Estimates, from a fitted model

Each compound, then its ML-estimated elastic constant C44 [GPa]
CN2 61
TiV2 31
ZnBrF 11
Hf0.8P0.2 (P6_3/mmc) 90
NiB12 210
Cu0.96Pd0.04 (Fm-3m) 73
Fe0.49Ni0.51 (Fm-3m) 120
V0.8Cr0.2O1.01 90
CaSF6 10
CrAuNi 74
YCo2SnB2 90
Nb0.56V0.44 29
Hg3Pd 20
AlTaPd2 72
SrLiF3 50
silicon mononitride (SiN) 40
dolomite-type SrMg(CO3)2 34
germanium carbide (GeC) 180
TmSbO4 (I4_1/amd) 61
MnAlCrNi 120
Nb2Hf 21
Ti0.9Nb0.1C0.961 190
Sr3P4H6Pt2O18 28
ErAsO4 65
Sr3Tb2Cd4Ge5 41
Cs5PrNi2N12O24 (Pn-3) 13
CeB6.1Se0.1 (Pm-3m) 79
CaHo2 21
F2 1.7
HoNi2B2N 74
Mn0.97Zn0.03TiO3 64
GdNi2Ga2C (I4/mmm) 55